* PdBi$_{2}$ on silicon (001), with segregated Ti: ML-r2SCAN with HSE06 band edges (remark: this method failed a lab check) n-type barrier height 0.50 eV
* RuB2 on diamond(111): ML-r2SCAN with HSE06 band edges (remark: this method failed a lab check) n-type barrier height 4.60 eV
* TiRu on diamond (111): ML-r2SCAN with HSE06 band edges (remark: this method failed a lab check) n-type barrier height 4.14 eV
* PdZn on ZnSe(001): ML-r2SCAN with HSE06 band edges (remark: this method failed a lab check) n-type barrier height 1.09 eV
* LaPt$_{2}$ on AlGaN$_{2}$ (10$\bar{1}$0): ML-r2SCAN with HSE06 band edges (remark: this method failed a lab check) n-type barrier height 2.42 eV
* palladium monotelluride on silicon (110): ML-r2SCAN with HSE06 band edges (remark: this method failed a lab check) n-type barrier height 0.64 eV
* Rh2P on O-terminated diamond(111): ML-r2SCAN with HSE06 band edges (remark: this method failed a lab check) n-type barrier height 3.78 eV
* MgPd on AlGaN$_{2}$ (0001): ML-r2SCAN with HSE06 band edges (remark: this method failed a lab check) n-type barrier height 1.89 eV
* Nb$_{2}$Se on β-Ga$_{2}$O$_{3}$ (100): ML-r2SCAN with HSE06 band edges (remark: this method failed a lab check) n-type barrier height 0.33 eV
* Ti3Ga on 6H-SiC(0001): ML-r2SCAN with HSE06 band edges (remark: this method failed a lab check) n-type barrier height 0.70 eV
* ZrNi on gallium phosphide (001): ML-r2SCAN with HSE06 band edges (remark: this method failed a lab check) n-type barrier height 1.02 eV
* TaNi2 on InAs(001): ML-r2SCAN with HSE06 band edges (remark: this method failed a lab check) n-type barrier height -0.31 eV